Rough figures, taken from calculations and perturbed at random.

Here the activation energy of diffusion for diffusion of the Cr(Mo)-V(Mo) complex in bcc Mo (Im-3m, #229) is given by approximate r2SCAN as 4.73 eV.
For diffusion of the Ru(Pt)-V(Pt) complex in fcc Pt (Fm-3m, #225) (remark: The final single points moved r2SCAN's barrier by -0.27 eV, so it depends on the k-points, or on which electronic state a run finds), the activation energy of diffusion expected from approximate r2SCAN is about 2.49 eV.
In approximate r2SCAN, the activation energy of diffusion associated with Mg migration by the vacancy mechanism in Ru (P63/mmc, hcp, on Ru's site, paired with a vacancy of Ru) is 4.2 eV.
The approximate r2SCAN functional places the activation energy of diffusion for diffusion of the Nb(W)-V(W) complex in bcc W (Im-3m, #229) at about 5.59 eV.
When diffusion of the Cu(Ru)-V(Ru) complex in hcp Ru (P6_3/mmc, #194) is treated with approximate r2SCAN, the activation energy of diffusion is 4.28 eV.
With the approximate r2SCAN functional, the activation energy of diffusion for diffusion of the Si(Ag)-V(Ag) complex in fcc Ag (Fm-3m, #225) works out to 1.24 eV.
For diffusion of the Co(Ir)-V(Ir) complex in fcc Ir (Fm-3m, #225), we find the approximate r2SCAN activation energy of diffusion to be about 4.2 eV.
System: diffusion of the Mo(Cu)-V(Cu) complex in fcc Cu (Fm-3m, #225); functional: approximate r2SCAN; activation energy of diffusion: about 1.6 eV.
The activation energy of diffusion that approximate r2SCAN assigns to Ag migration by the vacancy mechanism in Co (P63/mmc, hcp, on Co's site, paired with a vacancy of Co) is 2.6 eV.
With exchange and correlation described by approximate r2SCAN, the activation energy of diffusion for diffusion of the Ni(Au)-V(Au) complex in fcc Au (Fm-3m, #225) (remark: 2 of the search's elastic bands or relaxations gave no result, which could hide a lower path) is 1.92 eV.
What does approximate r2SCAN give for the activation energy of diffusion of Cr migration by the vacancy mechanism in Ti (P63/mmc, hcp, on Ti's site, paired with a vacancy of Ti)? about 2.50 eV.
